Estimates from a network trained on simulations:

When Fm-3m KCl(100) on I4/mmm BaO2(001) is calculated with ML-r2SCAN+rVV10 with HSE06 band edges, the ΔEc (film relative to the substrate) is 1.1 eV. We ran ML-r2SCAN on NiTiSb2O6 (P1, #1) and found that its energy offset of the second conduction band from the first is 0.4 eV. When LiHg5Cl11 (C2/m, #12) is calculated with ML-r2SCAN+rVV10 shifted to the HSE06 gap, the direct absorption onset at α = 1 μm⁻¹ is 4.3 eV. When LiCd2IO6 (R-3, #148) is calculated with ML-r2SCAN with spin–orbit coupling, the spin-splitting parameter α of the conduction band is 0.000 eV Å. We ran ML-r2SCAN on Ba3SnO5 (P-43m, #215) and found that its sub-gap reflectivity R is 0.10. When YCoFeO4 (Imma, #74) is calculated with ML-r2SCAN+U, the mean sound speed is 3.6 km s⁻¹. We ran ML-r2SCAN on Y3Cu4Sn4 (Immm, #71) and found that its stiffness matrix element C33 is 180 GPa. We ran ML-r2SCAN on Ba3Au3Zn (Cmcm, #63) and found that its formation enthalpy with spin-orbit coupling is -0.6 eV atom⁻¹.